Surrogate-model predictions

At the surrogate HSE06 hybrid DFT level, a defect pair of a C-on-O substitution and a Sn-on-Al substitution in α-aluminum(III) oxide (R$\bar{3}$c) shows a binding energy of the complex for Fermi energy at the conduction band edge (positive means attraction) of 0.07 eV. At the surrogate HSE06 hybrid DFT level, a defect pair of a Cu-on-Ga substitution and a Na-on-Ga substitution in beta-gallium sesquioxide shows a binding energy of the complex for $\mathrm{Cu_{Ga}}^{-2}$ + $\mathrm{Na_{Ga}}^{-2}$ -> ($\mathrm{Cu_{Ga}}$–$\mathrm{Na_{Ga}}$)$^{-4}$ (positive means attraction) of -1.35 eV. According to estimated HSE06 hybrid DFT, a defect pair of a B-on-Hf substitution and a N-on-O substitution in baddeleyite-type hafnium(IV) oxide (remark: shallow levels aren't counted) has a charge-state transition level (+4/+5) referenced to the VBM of 0.49 eV. According to surrogate HSE06 hybrid DFT, interstitial F next to interstitial Zn in wurtzite ZnO (P63mc) has a binding energy of the complex for $\mathrm{F_{i}}^{-1}$ + $\mathrm{Zn_{i}}^{+2}$ -> ($\mathrm{F_{i}}$–$\mathrm{Zn_{i}}$)$^{+1}$ (positive means attraction) of 1.45 eV.